ML-PBEsol + spin-orbit coupling predicts that TiTeS (space group R$\bar{3}$m, No. 166) has a resistivity at 300 K of 74 μΩ cm.

ML-DFT-r2SCAN gives Th$_{4}$Ru$_{7}$Ge$_{6}$ (space group Im$\bar{3}$m, No. 229) a resistivity at 300 K of 79 μΩ cm.

ML-DFT-r2SCAN gives Ca$_{2}$Nd$_{2}$InCuPt$_{2}$ (space group F$\bar{4}$3m, No. 216) a resistivity at 300 K of 49 μΩ cm.

ML-DFT-r2SCAN predicts that CsTh$_{3}$N$_{4}$ (space group R$\bar{3}$m, No. 166) has a resistivity at 300 K of 60 μΩ cm.